Predictions of a model fitted to DFT for real and hypothetical materials:

With ML-DFT-r2SCAN, we obtain for tetragonal HgNi12Cd [P-4m2] a modulus of rigidity of 65 GPa. Calculations on the (001) surface of SCo3Bi6Te6 [P1] with an ML model of the study of adsorption in HSE06+D4 (starting from r2SCAN's structures) yield an adsorption energy of hydrogen from HSE06 with the D4 dispersion correction of 0.0 eV. Calculations on cubic RuMn2Cr [F-43m] with ML-DFT-r2SCAN yield an estimated VBM–CBM gap of 0.0 eV. Calculations on amorphous Al59As24Sr17 oxide with ML-DFT-r2SCAN (remark: a learned potential made the glass) yield an E_form of -2.9 eV atom⁻¹. With ML-r2SCAN+rVV10, we obtain for Au(001) deposited on rutile-structured MgF2(101) (remark: this method failed a lab check) a W_sep of 0.5 J/m^2. Calculations on triclinic TaHf15O32 [P1] with ML-DFT-HSE06 yield an estimated VBM–CBM gap of 1.7 eV. Calculations on an isolated Zr solute atom in body-centered cubic niobium with ML-DFT-r2SCAN yield an impurity solution energy relative to its pure element of 0.4 eV. With ML-r2SCAN+rVV10, we obtain for orthorhombic AgRbSiTe2Se [C2221] a K0 of 21 GPa. With ML-DFT-r2SCAN, we obtain for triclinic RbH3As4O12 [P1] an ε∞ of 2.8. Calculations on Zn5Te4S [P3m1] with ML-r2SCAN and r2SCAN+rVV10 yield a static dielectric constant κ of 10. Calculations on monoclinic FeZrSc [C2/m] with ML-DFT-r2SCAN yield a plasma frequency of 2.2 eV. Calculations on the InAs/In0.6875Al0.3125As0.375Sb0.625 interface, strained to InAs (001) with ML-HSE06 + spin-orbit coupling (remark: this method failed a lab check) yield a valence band lineup (InAs measured from In0.6875Al0.3125As0.375Sb0.625) of -0.4 eV. With ML-r2SCAN+rVV10, we obtain for a stack of two Sb2Se3 monolayers (remark: this method failed a lab check) a work of separation W_sep of 0.30 J/m^2. Calculations on the BiScO3/PbZrxHf1−xO3 (x = 0.5) interface, strained to LaScO3 (001) with an ML model of a dielectric-dependent hybrid + spin-orbit coupling (remark: this method failed a lab check) yield a conduction band lineup (PbZr0.5Hf0.5O3 measured from BiScO3) of -0.1 eV. Calculations on rhombohedral MgRb2SeS [R3m] with ML-r2SCAN+rVV10 yield an average electron effective mass of 0.3 m_e. With ML-r2SCAN+rVV10, we obtain for CuAu(101) deposited on Ti-terminated Mn5Si3-structured Ti5Si3(0001) (remark: this method failed a lab check) a W_sep of 3.2 J/m^2. With ML-r2SCAN+rVV10, we obtain for KZnF3(110) covered by Au(111) (remark: this method failed a lab check) a W_sep of 0.5 J/m^2. With ML-DFT-r2SCAN, we obtain for Sr2Y2Sc4Mn3HgS15 [Pmc21] an estimated VBM–CBM gap of 1.1 eV. With ML-r2SCAN+rVV10 with HSE06 band edges, we obtain for Re(0001) deposited on wolframite-structured ZnWO4(010) a Schottky barrier to the conduction band of 0.5 eV. Calculations on Al on Mg's site in Mg4Te3S [Pmn21] with ML-DFT-HSE06 (remark: further charges may be stable) yield a (0/+1) CTL above the VBM of 2.9 eV. Calculations on rhombohedral CaTiSnP3O12 [R3c] with ML-r2SCAN+U yield an average electron effective mass of 0.6 m_e. Calculations on the Pm_Hg defect in cubic Rh2HgSe4 [Fd-3m] with ML-r2SCAN with HSE06 band edges (remark: further charges may be stable; 4f levels left out) yield a (0/+1) CTL above the VBM of 1.0 eV. With ML-r2SCAN+rVV10, we obtain for tetragonal Ir2HgPr [P4/mmm] a modulus of rigidity of 52 GPa. Calculations on triclinic Cu2BaSiSeS3 [P1] with ML-DFT-r2SCAN (remark: without LO-TO splitting) yield a highest phonon wavenumber at q = 0 (without LO–TO splitting) of 521 1/cm. Calculations on ScGa5N4 [C2/m] with ML-DFT-r2SCAN yield a plasma frequency of 3.0 eV. With ML-r2SCAN+rVV10, we obtain for the (102) surface of orthorhombic zirconium titanate [P21212] a valence band maximum below the vacuum level of 7.5 eV. With ML-r2SCAN+rVV10, we obtain for monoclinic VAlNaO4F [C2/c] an estimated VBM–CBM gap of 3.7 eV. Calculations on AuMnTeO6 [P21/c] with ML-r2SCAN+U yield an estimated VBM–CBM gap of 0.6 eV. With ML-r2SCAN with HSE06's shift, we obtain for non-crystalline (WO3)0.958(Y2O3)0.042 (remark: a learned potential made the glass; this method failed a lab check) an estimated Tauc gap of 4.0 eV. Calculations on the C_Sb defect in rhombohedral InCdSbTe [R3m] with ML-r2SCAN+rVV10 with HSE06 band edges (remark: further charges may be stable) yield an acceptor ionization energy (−1/0) of 0.0 eV. With ML-r2SCAN+rVV10, we obtain for Os(0001) deposited on rock salt-structured TiC(001) (remark: this method failed a lab check) a W_sep of 3.7 J/m^2. With ML-DFT-r2SCAN, we obtain for amorphous W37Mo21Fe18Si24 (remark: a learned potential made the glass) an E_form of 0.1 eV atom⁻¹.